These calculated values have been blurred a little, so none is exact

When the P_Si-P_Si pair in hafnon, HfSiO4 is calculated with approximate HSE06, the binding energy for E_F pinned at mid-gap is -0.4 eV. When the C_O-Ti_Zr complex in monoclinic ZrO2 is calculated with approximate HSE06 (remark: some electrons of C_O–Ti_Zr(-3) may be the host's own), the ε(-2/-3) measured down from the conduction band edge is 0.52 eV. We ran approximate HSE06 on a complex of the Zr-on-Hf substitution and Ti on the Hf sublattice at nearest-neighbour separation in baddeleyite-type HfO2 and found that its neutral complex dissociation energy is -0.22 eV. When the Li_Ga-O_N complex in wurtzite GaN is calculated with approximate HSE06, the +1/0 charge-state transition energy above the VBM is 0.83 eV. When a complex of a single Sn atom replacing Ga and the Li_Ga substitutional defect at nearest-neighbour separation in monoclinic Ga2O3 is calculated with approximate HSE06, the transition level below conduction band (+1/0) is 2.92 eV. When B substituting for Ge adjacent to N at a site normally held by Ge in diamond-cubic Ge (space group Fd-3m) is calculated with approximate HSE06, the thermodynamic charge transition level (-3/-4) from the valence band is 0.62 eV. We ran approximate HSE06 on a nearest-neighbor pair of lithium on the aluminum site and a carbon atom occupying a nitrogen site in wurtzite AlN (remark: C_N–Li_Al can rearrange into a lower defect) and found that its transition level above valence band (-2/-3) is 3.6 eV. We ran approximate HSE06 on Ag atom at an interstitial site with charge 0 in β-Si3N4 (unpaired electrons: 1) and found that its diffusion barrier (along [0 0 1]) is 0.24 eV. We ran approximate HSE06 on Be on Ga's site next to Ga on As's site in zinc-blende GaAs (remark: at or just beyond a band edge in HSE06) and found that its E(-2/-3) − E_VBM is 1.07 eV. When the F_O-V_O pair in theta-Al2O3 is calculated with approximate HSE06 (remark: at or just beyond a band edge in HSE06), the -1/-2 thermodynamic level (from VBM) is 6.91 eV. We ran approximate HSE06 on a complex of substitutional N on the B sublattice and a H atom at an interstitial site in h-BN (space group P63/mmc) and found that its distance of the +1/0 level below the conduction band is 3.17 eV. When N replacing an O atom paired with Si at an Y site in bixbyite Y2O3 is calculated with approximate HSE06, the binding energy (positive if they attract) (N_O(+3) + Si_Y(+1) → N_O–Si_Y(+4)) is 1.64 eV.